- Ni(001) on Pt2Si(100) (ThH2 structure): ML-r²SCAN+rVV10 (remark: this method failed a lab check) interfacial cleavage energy 3.85 J/m2
- LaBiO2 (space group P2/m): ML-r2SCAN incompressibility 74 GPa
- monoclinic ZnP2 (zinc phosphide) (space group #14), O-for-P substitution (OP), in the growth regime where the defect forms most readily: ML-r²SCAN with HSE06 band edges (remark: further charges may be stable) defect formation energy at mid-gap 2.18 eV
- rhombohedral NaCs2RhF6 (sodium cesium rhodium fluoride) (space group #148): ML-r2SCAN conduction-band effective mass 5.4 m_0
- monoclinic GaInBa2O3S (space group #4), K-for-Ba substitution (KBa), in the growth regime where the defect forms most readily: ML-r²SCAN with HSE06 band edges (remark: further charges may be stable) defect formation energy at mid-gap -0.09 eV
- Al3Sc(111) on C-ended WC(0001) (tungsten carbide structure): ML-r²SCAN+rVV10 (remark: this method failed a lab check) interfacial cleavage energy 5.41 J/m2
- GdB6/4H-SiC(0001) Schottky contact: ML-r²SCAN with HSE06 band edges (remark: this method failed a lab check; 4f levels left out) Ec − EF at the interface 0.50 eV
- non-crystalline Si0.74Mg0.26O0.679N0.707: ML-r2SCAN (remark: a learned potential made the glass) ε(0) 8.1
- cubic Ca2NF (space group #227), O-for-N substitution (ON): ML-r²SCAN with HSE06 band edges (remark: further charges may be stable) trap level Et − Ev (+/0) 2.59 eV
- non-crystalline Sb70Se30: ML-r2SCAN (remark: a learned potential made the glass) ε(0) 41.8
- SnZrS (space group Pca21): ML-r2SCAN incompressibility 97 GPa
- Ga0.1875In0.8125As/In0.125Al0.1875Ga0.6875As heterostructure, pseudomorphic on InP(001): ML-HSE06+SOC (remark: this method failed a lab check) conduction band lineup (In0.125Al0.1875Ga0.6875As measured from In0.8125Ga0.1875As) 0.44 eV
- ScRe2 on 6H-SiC(0001): ML-r2SCAN specific interfacial energy 0.82 J/m2
- Sr2BiScO6 (space group P21/c), F on O's site: ML-HSE06 (remark: further charges may be stable) trap level Et − Ev (0/-) 2.95 eV
- InP0.9375As0.0625/Mg0.75Cd0.25S heterostructure, pseudomorphic on InP(001): ML-HSE06+SOC (remark: this method failed a lab check) conduction band lineup (Cd0.25Mg0.75S measured from InAs0.0625P0.9375) 0.62 eV
- orthorhombic BaHf4N6 (barium hafnium nitride) (space group #63), (1 3 0) surface plane: ML-r2SCAN ionization potential 3.34 eV
- LaPt2/Ge(110) Schottky contact: ML-r2SCAN specific interfacial energy 0.19 J/m2
- orthorhombic ordered Hf0.5Zr0.5Ru2O5 (space group #63): ML-r2SCAN incompressibility 237 GPa
- monoclinic CuSr23Si8O40 (space group #3): ML-r2SCAN clamped-ion permittivity ε∞ computed with the r2SCAN functional 3.19
- crystalline Ta3HfN4 on amorphous HfO2 with 2 O/nm² between them: ML-r2SCAN (remark: a learned potential made the glass; this method failed a lab check) metal gate effective work function 4.98 eV
- cubic Pd(110)/cubic HfO2(111): ML-r²SCAN+rVV10 with HSE06 band edges (remark: this method failed a lab check) Ec − EF at the interface 2.50 eV
- β-Ga1.5In0.5O3/β-Ga2O3 heterostructure, pseudomorphic on β-Al0.75In0.5Ga0.75O3(−201): an ML model of a dielectric-dependent hybrid+SOC (remark: this method failed a lab check) valence band lineup (β-In0.5Ga1.5O3 measured from β-Ga2O3) 0.20 eV
- non-crystalline Si60N17H23 (2.407 g/cc): ML-r²SCAN+rVV10 (remark: a learned potential made the glass) Young's modulus of elasticity 117 GPa
- Ga0.75Al0.25N/Ga0.625In0.375N heterostructure, pseudomorphic on AlN(0001): ML-HSE06+SOC (remark: this method failed a lab check) valence band lineup (Al0.25Ga0.75N measured from In0.375Ga0.625N) -0.70 eV